According to ML-r²SCAN+rVV10, F-43m BP (110) on a Pm-3m ZrRu (110) substrate (remark: this method failed a lab check) has a work of separation (WoS) of 3.69 J/m^2. At the ML-r²SCAN+rVV10 level, I4₁/amd YVO₄ (100) on a P-3m1 SrMg₂As₂ (0001) substrate (remark: this method failed a lab check) shows a work of separation (WoS) of 0.78 J/m^2. According to ML-r²SCAN+rVV10, F-43m GaP (110) on a R-3m YOF (0001) substrate (remark: this method failed a lab check) has a work of separation (WoS) of 0.49 J/m^2. At the ML-r²SCAN+rVV10 level, Im-3m Na (110) on an I4₁/amd HfSiO₄ (110) substrate (remark: this method failed a lab check) shows a work of separation (WoS) of 0.66 J/m^2. At the ML-r²SCAN+rVV10 level, I4/mmm Sr₂ZnN₂ (001) on a F-43m GaAs (110) substrate, lattice match 2 (remark: this method failed a lab check) shows a work of separation (WoS) of 0.53 J/m^2. At the ML-r²SCAN+rVV10 level, Pm-3m TbMg (110) on a Fm-3m CaO (100) substrate (remark: this method failed a lab check) shows a work of separation (WoS) of 0.90 J/m^2. At the ML-r²SCAN+rVV10 level, Pm-3m BaNbO₃ (110) on a C2/m Ga₂O₃ (100) substrate (remark: this method failed a lab check) shows a work of separation (WoS) of 1.11 J/m^2. According to ML-r²SCAN+rVV10, P2₁ HfZrO₄ (001) [ferroelectric hafnia (100)] on a P6₃/mmc Tc (10-10) substrate (remark: this method failed a lab check) has a work of separation (WoS) of 2.31 J/m^2. According to ML-r²SCAN+rVV10, Cmcm FeAl₆ (001) on a Cmcm HfGe₂ (010) substrate, lattice match 2 (remark: this method failed a lab check) has a work of separation (WoS) of 2.75 J/m^2. According to ML-r²SCAN+rVV10, Fm-3m AgCl (110) on a Cmc2₁ In₄CO₄ (110) substrate (remark: this method failed a lab check) has a work of separation (WoS) of 1.00 J/m^2. At the ML-r²SCAN+rVV10 level, F-43m NiMnSb (111) on an I4/mmm KAgO (110) substrate (remark: this method failed a lab check) shows a work of separation (WoS) of 1.26 J/m^2. According to ML-r²SCAN+rVV10, I4/mcm Zr₂Si (001) on an I-42d CuGaSe₂ (110) substrate (remark: this method failed a lab check) has a work of separation (WoS) of 2.60 J/m^2. According to ML-r²SCAN+rVV10, Fm-3m Au (110) on a P6₃mc MoN (10-10) substrate (remark: this method failed a lab check) has a work of separation (WoS) of 2.30 J/m^2. At the ML-r²SCAN+rVV10 level, I4₁/amd YSi₂ (001) on a R-3c GaF₃ (0001) substrate, lattice match 2 (remark: this method failed a lab check) shows a work of separation (WoS) of 1.49 J/m^2. At the ML-r²SCAN+rVV10 level, I4/mcm W5Si3(110) on Pm-3m FeCo(110) (remark: this method failed a lab check) shows a work of separation (WoS) of 4.64 J/m^2. At the ML-r²SCAN+rVV10 level, Cmcm ZrSi₂ (010) on a P4₂/mnm SnO₂ (100) substrate, lattice match 2 (remark: this method failed a lab check) shows a work of separation (WoS) of 3.08 J/m^2.